Within ML-r2SCAN+rVV10, Fm-3m Ag(100) on Pmn21 TaIrTe4(001) (remark: this method failed a lab check) is found to have a separation work of 0.84 J/m2. Within ML-r2SCAN+rVV10, an I4$_{1}$/a SrZnF$_{4}$(001)/P6$_{3}$/mmc YSF(0001) junction (remark: this method failed a lab check) is found to have a separation work of 1.27 J/m2. a Pm-3m ThTe(100)/Pc Ag$_{2}$ZnSiS$_{4}$(010) junction was studied in ML-r2SCAN+rVV10 (remark: this method failed a lab check), where its separation work equals 2.41 J/m2. Within ML-r2SCAN+rVV10, a Fddd Sc$_{2}$Se$_{3}$(001)/P4$_{2}$/mnm MgF$_{2}$(101) junction (remark: this method failed a lab check) is found to have a separation work of 0.68 J/m2. Fddd TiSi2(001) on Pnnm PtO2(010) was studied in ML-r2SCAN+rVV10 (remark: this method failed a lab check), where its separation work equals 4.75 J/m2. Within ML-r2SCAN+rVV10, a Fm-3m SnTe(100)/P2$_{1}$/c Ba$_{3}$As$_{14}$(010) junction, lattice match 2 (remark: this method failed a lab check) is found to have a separation work of 0.36 J/m2. Within ML-r2SCAN+rVV10, a P6$_{3}$/mmc Ti$_{2}$AlN(0001)/Pm-3m BaMoO$_{3}$(111) junction (remark: this method failed a lab check) is found to have a separation work of 3.62 J/m2. Within ML-r2SCAN+rVV10, an I4$_{1}$/a ZrGeO$_{4}$(001)/P4$_{2}$/mnm MnO$_{2}$(100) junction (remark: this method failed a lab check) is found to have a separation work of 1.49 J/m2. a Pm-3n Nb$_{3}$Pt(111)/R-3 MnTiO$_{3}$(0001) junction was studied in ML-r2SCAN+rVV10 (remark: this method failed a lab check), where its separation work equals 2.83 J/m2. a Pnma NdScO$_{3}$(101)/C2/c GdNbO$_{4}$(010) junction was studied in ML-r2SCAN+rVV10 (remark: this method failed a lab check), where its separation work equals 1.53 J/m2. a C2/m BaBiO$_{3}$(111)/R-3m AgScO$_{2}$(01-12) junction was studied in ML-r2SCAN+rVV10 (remark: this method failed a lab check), where its separation work equals 1.13 J/m2. Within ML-r2SCAN+rVV10, P3221 SiO2(01-11) on I-42d CuGaS2(103) (remark: this method failed a lab check) is found to have a separation work of 1.63 J/m2.